Learned estimates of DFT results for possibly hypothetical materials (not simulated directly):

With ML-r²SCAN, we obtain for CoNi4Sb2Te4Se (Cm, monoclinic) a predicted band gap E_g of 0.00 eV.